Surrogate-model predictions for possibly hypothetical materials (not first-principles results)

We ran ML-HSE06 on ordered ZnSe0.75S0.25 [P-43m, no. 215] and found that its reflectance below the gap is 0.169. We ran ML-r2SCAN+U on the hafnium magnesium iron oxide HfMg2Fe5O12 [Pnc2, no. 30] and found that its elastic constant (C33) is 272 GPa. When amorphous Zn65Co19Nb16 oxide is calculated with ML-r2SCAN+rVV10 (remark: a learned potential made the glass), the mean bond length is 1.988 Å. We ran an ML model of an independent-particle absorption spectrum (r2SCAN, shifted to G0W0's gap) on the yttrium bismuth sulfide YBi3S6 [Cmce, no. 64] and found that its birefringence at 589 nm is 0.26. We ran ML-r2SCAN+rVV10 on NaP7 [I41/acd] (at 300 K) and found that its frequency below which heat is carried (50%) is 38.0 cm-1. When Sr5TiCoSb5 [Pmm2] is calculated with ML-r2SCAN+rVV10, the elastic constant (C33) is 65 GPa. When Sr2SiO3Br2 [I4/m, no. 87] is calculated with ML-r2SCAN, the total infrared intensity is 3754 km/mol. When La6Bi3Hf2Se [C2/m] is calculated with ML-r2SCAN+rVV10, the universal anisotropy index is 0.86.